Estimated by a model fitted to DFT

Crystal  Space group  System  Method  Migration barrier [eV]
SnO  P4/nmm  Mg migration by the interstitial mechanism, tetragonal, charge +2  ML-estimated r²SCAN  0.66